# Surrogate-model predictions (not first-principles results)

crystal	space group	case	theory	defect formation energy [eV]
orthorhombic SiGe2	Cmce, orthorhombic	neutral vacancy on the Si sublattice (V_Si), at the Si-rich extreme	ML-DFT-r2SCAN	2.6
rhombohedral Ag24Ge16Ga9	R3m, rhombohedral	neutral vacancy on the Ge sublattice (V_Ge), at the Ge-rich extreme	ML-DFT-r2SCAN	0.1
monoclinic Y6GeSb3Se2	C2/m, monoclinic	neutral vacancy on the Y sublattice (V_Y), at the Y-rich extreme	ML-r2SCAN+rVV10	3.8
orthorhombic Ag2GeSeTe2	Cmc2_1, orthorhombic	neutral vacancy on the Ag sublattice (V_Ag), at the Ag-rich extreme	ML-r2SCAN+rVV10	0.2
orthorhombic NaEu2S3	Immm, orthorhombic	neutral vacancy on the Eu sublattice (V_Eu), at the Eu-rich extreme	ML-r2SCAN+rVV10	6.1
cubic KY3Se4	Pm-3m, cubic	neutral vacancy on the Se sublattice (V_Se), at the Se-rich extreme	ML-r2SCAN+rVV10	4.7
LiCo2VO6	Cmc21	neutral Li vacancy, Li-rich	ML-r2SCAN+U	4.8
triclinic FrHfCl14	P1, triclinic	neutral vacancy on the Cl sublattice (V_Cl), at the Cl-rich extreme	ML-r2SCAN+rVV10	0.1
monoclinic AgPoHgSiSe4	Pc, monoclinic	neutral vacancy on the Po sublattice (V_Po), at the Po-rich extreme	ML-DFT-r2SCAN	0.5
triclinic K4CuIn5Se10	P-1, triclinic	neutral vacancy on the In sublattice (V_In), at the In-rich extreme	ML-r2SCAN+rVV10	2.9
cubic Y2Mn3MoN2	Im-3m, cubic	neutral vacancy on the N sublattice (V_N), at the N-rich extreme	ML-DFT-r2SCAN	3.3
hexagonal MnFe3In3RhO12	P6_3/mmc, hexagonal	neutral vacancy on the O sublattice (V_O), at the O-rich extreme	ML-r2SCAN+U	3.5